Estimated by a model fitted to DFT

Hf(0001)/KTaO3(110) interface
functional: estimated r2SCAN+rVV10
remark: this method failed a lab check: a work of adhesion's change between two substrates
work of separation: 2.29 J m⁻²

Cr2AlC(0001) (P63/mmc) deposited on NbN(10-10) (P-6m2)
functional: estimated r2SCAN+rVV10
work of separation: 4.01 J m⁻²

SrSn(001) (Cmcm) deposited on MoP(10-10) (P-6m2)
functional: estimated r2SCAN+rVV10
work of separation: 1.56 J m⁻²

Pd(001)/N-terminated Ti3AlN(001) interface
functional: estimated r2SCAN+rVV10
remark: this method has passed no lab check, and failed one on pairs that react
work of separation: 4.08 J m⁻²

I4/mcm SrS2(112) on R-3m NaInSe2(10-14)
functional: estimated r2SCAN+rVV10
work of separation: 0.61 J m⁻²

SiC2N4(110) (Pn-3m) deposited on Ca3BiN(110) (Pm-3m)
functional: estimated r2SCAN+rVV10
work of separation: 1.12 J m⁻²

CoPt(100) (P4/mmm) deposited on Na3AgO2(001) (Ibam)
functional: estimated r2SCAN+rVV10
remark: this method failed a lab check: work of separation
work of separation: 1.41 J m⁻²

Nb3Au(100) (Pm-3n) deposited on C(100) (Fd-3m)
functional: estimated r2SCAN+rVV10
remark: this method failed a lab check: work of separation
work of separation: 5.21 J m⁻²

Nb3Ge(110) (Pm-3n) deposited on TaSb2(001) (C2/m)
functional: estimated r2SCAN+rVV10
work of separation: 3.48 J m⁻²

Pm-3n Nb3Au(111) on Fm-3m BaF2(111)
functional: estimated r2SCAN+rVV10
remark: this method failed a lab check: work of separation
work of separation: 1.44 J m⁻²

Ti5Te4(110) (I4/m) deposited on Ni2Ge(100) (Pnma)
functional: estimated r2SCAN+rVV10
work of separation: 1.66 J m⁻²

Pt(111)/YAlO3(100) interface
functional: estimated r2SCAN+rVV10
remark: this method failed a lab check: a work of adhesion's change between two substrates
work of separation: 1.41 J m⁻²

NdCd(110) (Pm-3m) deposited on Tm(10-10) (P63/mmc)
functional: estimated r2SCAN+rVV10
work of separation: 2.08 J m⁻²

Tl(0001)/NaCl(001) interface
functional: estimated r2SCAN+rVV10
remark: this method failed a lab check: a work of adhesion's change between two substrates
work of separation: 0.3 J m⁻²

CdSe(100) (F-43m) deposited on LaP(100) (Fm-3m)
functional: estimated r2SCAN+rVV10
work of separation: 1.05 J m⁻²

NbAu2(10-10) (P6/mmm) deposited on BaSiO3(001) (P212121)
functional: estimated r2SCAN+rVV10
remark: this method failed a lab check: work of separation
work of separation: 2.05 J m⁻²

Cs2SnCl6(100) (Fm-3m) deposited on SrGd2O4(001) (Pnma)
functional: estimated r2SCAN+rVV10
work of separation: 0.3 J m⁻²

SrZn2P2(0001) (P-3m1) deposited on HfS3(001) (P21/m)
functional: estimated r2SCAN+rVV10
work of separation: 0.43 J m⁻²

Co(110) (Fm-3m) deposited on LaMg3(110) (Fm-3m)
functional: estimated r2SCAN+rVV10
work of separation: 2.97 J m⁻²

TiRu(110) (Pm-3m) deposited on Zr(0001) (P63/mmc)
functional: estimated r2SCAN+rVV10
work of separation: 4.34 J m⁻²

TaIr3(100) (Pm-3m) deposited on SrO(100) (Fm-3m)
functional: estimated r2SCAN+rVV10
remark: this method failed a lab check: work of separation
work of separation: 1.21 J m⁻²

HfB2(0001) (P6/mmm) deposited on CuPN2(110) (I-42d)
functional: estimated r2SCAN+rVV10
remark: this method failed a lab check: work of separation
work of separation: 4.46 J m⁻²

CdCl2(0001) (R-3m) deposited on InF3(01-12) (R-3c)
functional: estimated r2SCAN+rVV10
work of separation: 0.26 J m⁻²

Im-3m Nb(110) on R-3 ZnSnF6(01-12)
functional: estimated r2SCAN+rVV10
remark: this method failed a lab check: work of separation
work of separation: 2.44 J m⁻²

ScNiBi(110) (F-43m) deposited on Zn2SnO4(100) (Imma) [spinel (110)]
functional: estimated r2SCAN+rVV10
work of separation: 2.17 J m⁻²

MoGe2(001) (Pnma) deposited on SrSn(111) (Cmcm)
functional: estimated r2SCAN+rVV10
work of separation: 1.98 J m⁻²

CaF2(111) (Fm-3m) deposited on MgV2O6(001) (C2/m)
functional: estimated r2SCAN+rVV10
work of separation: 0.54 J m⁻²

Nb3Ge(111) (Pm-3n) deposited on Cr2AlC(0001) (P63/mmc)
functional: estimated r2SCAN+rVV10
work of separation: 4.32 J m⁻²

KPrS2(0001) (R-3m) deposited on MgO(100) (Fm-3m)
functional: estimated r2SCAN+rVV10
work of separation: 0.22 J m⁻²

ZrRh3(110) (Pm-3m) deposited on La(0001) (P63/mmc)
functional: estimated r2SCAN+rVV10
work of separation: 4.33 J m⁻²

P-3m1 Ag2F(01-11) on I4/mmm WSi2(001)
functional: estimated r2SCAN+rVV10
work of separation: 1.92 J m⁻²

P63/mmc Co(10-10) on Fm-3m Cu(111)
functional: estimated r2SCAN+rVV10
work of separation: 3.66 J m⁻²